{"formula": "Au with Cu in solid solution (550 K)", "xc": "ML-r2SCAN", "GB segregation free energy [eV]": -0.15}
{"formula": "Pt with Te in solid solution (550 K)", "xc": "ML-r2SCAN", "GB segregation free energy [eV]": -0.77}
{"formula": "Cu with Sn in solid solution (800 K)", "xc": "ML-r2SCAN", "GB segregation free energy [eV]": -0.60}
{"formula": "W with Mg in solid solution (400 K)", "xc": "ML-r2SCAN", "GB segregation free energy [eV]": -0.85}
{"formula": "Cu with S in solid solution (750 K)", "xc": "ML-r2SCAN", "GB segregation free energy [eV]": -0.95}
{"formula": "Au with Sn in solid solution (400 K)", "xc": "ML-r2SCAN", "GB segregation free energy [eV]": -0.36}
{"formula": "K in Ag at 500 K", "xc": "ML-r2SCAN", "GB segregation free energy [eV]": -0.86}
{"formula": "Al with Hg in solid solution (700 K)", "xc": "ML-r2SCAN", "GB segregation free energy [eV]": -0.42}